Surrogate-model predictions for materials that may not exist

formula  symmetry  method  estimated band gap [eV]
orthorhombic Co2Cr3O12  Pbcn  ML-r2SCAN+U  1.55
orthorhombic BeAlSnO4  Pnma  ML-r2SCAN+U  2.53
tetragonal Ta3WSe8  P42/mnm  ML-r2SCAN+rVV10  0.00
hexagonal NbMgCu2  P63/mmc  ML-DFT (r2SCAN)  0.00
trigonal HgGaIO6  P-31c  ML-r2SCAN+rVV10  1.04
tetragonal BiGaGe7O18  P42nm  ML-DFT (r2SCAN)  0.91
hexagonal Zr2CaP  P63/mmc  ML-DFT (r2SCAN)  0.00
orthorhombic Mg3GaAs3  Pnma  ML-DFT (r2SCAN)  0.79
Ga5Ir2Ru8Sn2Ge3  I4/mmm  ML-r2SCAN+rVV10  0.00
orthorhombic BaCoTe2O8  Pccm  ML-r2SCAN+U  1.61
orthorhombic SrRhCa2  Pmmn  ML-DFT (r2SCAN)  0.00
Nb4ReAl3  I4/mcm  ML-DFT (r2SCAN)  0.00